Surrogate-model predictions for possibly hypothetical materials (not simulated directly)

At the ML-r2SCAN+rVV10 level, a MgCu2-type ZrW2(111)/rhombohedral KHoS2(10-14) stack (remark: this method failed a lab check) shows a work of separation of 1.71 J/m². According to ML-r2SCAN+rVV10, a CuAu-I-type MnPt(110)/cubic Li2S(110) stack (remark: this method failed a lab check) has a work of separation of 1.25 J/m². According to ML-r2SCAN+rVV10, a cubic LaSn3(100)/tetragonal Ti5Si4(001) stack (remark: this method failed a lab check) has a work of separation of 2.39 J/m². According to ML-r2SCAN+rVV10, a cubic ZnTe(110)/orthorhombic FeSi2(010) stack (remark: this method failed a lab check) has a work of separation of 1.29 J/m². At the ML-r2SCAN+rVV10 level, a body-centered cubic Ta(110)/tetragonal BaSrTi2O6(110) [perovskite (100)] stack (remark: this method failed a lab check) shows a work of separation of 2.83 J/m². According to ML-r2SCAN+rVV10, a monoclinic ScNbO4(010)/cubic Ag2O(110) stack (remark: this method failed a lab check) has a work of separation of 1.17 J/m². According to ML-r2SCAN+rVV10, Fm-3m Ag(110) on P-1 Ca2V2O7(100), fit 2 (remark: this method failed a lab check) has a work of separation of 0.60 J/m². According to ML-r2SCAN+rVV10, F-43m BeTe(110) on R-3m AgAlO2(01-12) (remark: this method failed a lab check) has a work of separation of 0.74 J/m². At the ML-r2SCAN+rVV10 level, a cubic TiC(100)/hexagonal CuS(0001) stack (remark: this method failed a lab check) shows a work of separation of 1.51 J/m². At the ML-r2SCAN+rVV10 level, a cubic AgBr(100)/rhombohedral RbSmSe2(10-11) stack (remark: this method failed a lab check) shows a work of separation of 0.55 J/m². According to ML-r2SCAN+rVV10, a tetragonal SnO2(100)/kesterite-type Cu2ZnSnS4(001) stack, coincidence cell 3 (remark: this method failed a lab check) has a work of separation of 0.70 J/m². According to ML-r2SCAN+rVV10, a tetragonal Cu2CdSiTe4(001)/cubic InAs(110) stack (remark: this method failed a lab check) has a work of separation of 0.49 J/m².